formula & space group & method & bare Drude plasma energy [eV] \\
\hline
MnPd4Sb2 & P4/mmm & ML-r2SCAN meta-GGA & 5.44 \\